Machine-learning estimates, not calculations

F-43m CdS(110) on P4/nmm LaOF(100) | surrogate r2SCAN+rVV10 | interface separation energy 1.16 J m-2
film of Fm-3m Pb(111) on P213 PdGa(111) | surrogate r2SCAN+rVV10 | interface separation energy 2.1 J m-2
film of P4/mmm MnIr(112) on Pnma YScO3(100) | surrogate r2SCAN+rVV10 (remark: this method failed a lab check: work of separation) | interface separation energy 2.09 J m-2
film of Fm-3m BaSe(100) on F-43m BP(111)A | surrogate r2SCAN+rVV10 | interface separation energy 0.67 J m-2
film of Pnma ZrGe(001) on C2/m TiO(001) | surrogate r2SCAN+rVV10 | interface separation energy 2.27 J m-2
film of P63/mmc ZrNi3(10-10) on Pm-3m SrMg(100) | surrogate r2SCAN+rVV10 | interface separation energy 2.77 J m-2
film of Pm-3m TiTc(111) on Pm-3m ScRh3(110) | surrogate r2SCAN+rVV10 | interface separation energy 5.25 J m-2
film of P-3m1 ZrS2(0001) on P-3m1 PtS2(0001) | surrogate r2SCAN+rVV10 | interface separation energy 0.35 J m-2